Surrogate-model predictions

Fd-3m LaNi2 (111) deposited on Pnma PdGe (101) by estimated r2SCAN+rVV10 → work of separation 2.64 J/m²
P6/mmm Li3N (10-10) deposited on I-42d CaGeN2 (110) by estimated r2SCAN+rVV10 → work of separation 1.2 J/m²
Ni (111)/VSi-terminated V3Si (001) (A15 type) stack by estimated r2SCAN+rVV10 (remark: this method has passed no lab check, and failed one on pairs that react) → work of separation 4.94 J/m²
R-3m RbLaSe2 (10-14) deposited on F-43m ZnTe (110) by estimated r2SCAN+rVV10 → work of separation 0.41 J/m²
P63/mmc Ti3SiC2 (0001) deposited on P6/mmm AlB2 (0001) by estimated r2SCAN+rVV10 → work of separation 7.13 J/m²
P6/mmm SrPd5 (10-10) deposited on P-6m2 WN (0001) by estimated r2SCAN+rVV10 → work of separation 4.41 J/m²
Im-3m Na (100) deposited on I4/mmm Ba2SnO4 (001) by estimated r2SCAN+rVV10 (remark: this method failed a lab check: work of separation) → work of separation 0.64 J/m²
P63/mmc Hf (10-10) deposited on Fm-3m Rh (110) by estimated r2SCAN+rVV10 → work of separation 5.78 J/m²
Cmcm DyCl3 (021) deposited on Fm-3m Cs2SnCl6 (110) by estimated r2SCAN+rVV10 → work of separation 0.17 J/m²
Rh (111)/C (111) (diamond structure) stack by estimated r2SCAN+rVV10 (remark: this method failed its lab check) → work of separation 2.71 J/m²
Immm Rb2PtS2 (011) deposited on Pmc21 AlGaN2 (010) [wurtzite (10-10)] by estimated r2SCAN+rVV10 → work of separation 0.55 J/m²
Fm-3m Th (110) deposited on Cmcm TiSi2 (001) by estimated r2SCAN+rVV10 → work of separation 2.71 J/m²